Predictions of a model fitted to DFT for possibly hypothetical materials (not calculations):

[an ML model of a learned potential] a-Al-Mg-Si-O (cation ratio Al:Mg:Si = 78:12:10): density (d) = 2.8 g cm⁻³
[ML-DFT-HSE06] hexagonal perovskite Ba3MgRu2O9: electronic contribution to the dielectric constant = 4.9
[ML-r2SCAN+rVV10] a-As-Te-Ge (37 at.% Te and 23 at.% Ge, balance As) (remark: a learned potential made the glass): energy of formation ΔEf = 0.1 eV per atom
[ML-DFT-r2SCAN] a-Mo-Si-Te-P (12 at.% Si, 11 at.% Te and 6 at.% P, balance Mo) (remark: a learned potential made the glass): energy of formation ΔEf = 0.0 eV per atom
[ML-r2SCAN+rVV10] Co1 I4 Mg1 in #166: effective mass of electrons = 9 mₑ
[an ML model of the study of a defect (r2SCAN, against HSE06's band edges)] Ga1 N3 O2 P2 in #55, point defect Si_Ga (remark: further charges may be stable): defect formation energy E_f (EF at midgap, most favorable chemical potentials) = 1.5 eV
[ML-RPBE] Ge1 Mg14 Rh1 (0001) surface in #164: adsorption energy of OH calculated with the RPBE functional = -1.4 eV
[ML-DFT-r2SCAN] Ga3 N4 Sc1 in #31 (remark: without LO-TO splitting): highest phonon wavenumber at q = 0 (without LO–TO splitting) = 710 cm⁻¹
[ML-DFT-r2SCAN] As2 O8 W1 in #12, W and As on each other's sites, charge: 0: swap energy ΔE_swap for two nearby atoms = 1.5 eV
[ML-r2SCAN on a learned potential's paths] Al8SbAs7 in F-43m, Al migration by the vacancy mechanism, charge: 3, path: the easiest: migration energy = 2.0 eV
[ML-r2SCAN with HSE06 band edges] silicon nitride (Si3N4) in #227, vanadium-for-Si substitution (remark: further charges may be stable): E(0/−) - E_VBM = 3.3 eV
[ML-r2SCAN with HSE06 band edges] Cu2 Se3 Ti1 in #12, point defect Fe_Cu (remark: further charges may be stable): E(+/0) - E_VBM = 0.5 eV
[ML-r2SCAN with HSE06 band edges] Ca3Mg3Te2O12 in Ia-3d, Mg on Te's site, in the growth that favours it most (remark: further charges may be stable): formation energy ΔEf with the Fermi level at the center of the bandgap = 5.7 eV
[ML-r2SCAN+rVV10] N2 Sb1 Te2 in #12: enthalpy of formation = -0.1 eV per atom
[ML-DFT-r2SCAN] amorphous As69La18Ta13 oxide (remark: a learned potential made the glass): per-atom formation energy = -2.3 eV per atom
[ML-r2SCAN+rVV10] NaGaGeS4 in I-4: enthalpy of formation = -0.8 eV per atom
[ML-DFT-HSE06] Ba1 Cu1 Te3 Y1 in #63, point defect Zr_Y (remark: further charges may be stable): E(+/0) - E_VBM = 0.8 eV
[ML-DFT-r2SCAN] 3C-SiC (100) with a K overlayer: specific interface energy γi = 1.9 J m⁻²
[ML-r2SCAN+rVV10] Tl5Cu3(P2S6)2 in C2/c: hole effective mass = 2.8 mₑ
[ML-DFT-r2SCAN] Ta in P63/mmc, dilute P solute: solution enthalpy referenced to the pure solute element = -1.0 eV
[ML-DFT-r2SCAN] K2 O4 Rb1 Ta1 in #121, Rb and Ta on each other's sites, charge: 0: swap energy ΔE_swap for two nearby atoms = 4.9 eV
[ML-r2SCAN with HSE06 band edges] Si (100) with a LuB2 overlayer, with Mo segregated at the interface (remark: this method failed a lab check): Ec − EF at the interface = 0.3 eV
[ML-r2SCAN+rVV10 with HSE06 band edges] Mg1 Ni2 Sb2 Zr1 in #122, point defect Sn_Sb (remark: further charges may be stable): E(0/−) - E_VBM = 0.0 eV
[ML-DFT-r2SCAN] Pu2 Y1 in #191: shear modulus G = 31 GPa